Machine-learning estimates, not calculations

## cubic Sc2O3 in Ia-3, substitutional Ga on the O site directly beside C at an interstitial site
ML-estimated HSE06 results
remark: shallow levels aren't counted
transition level above valence band (+1/0): 3.33 eV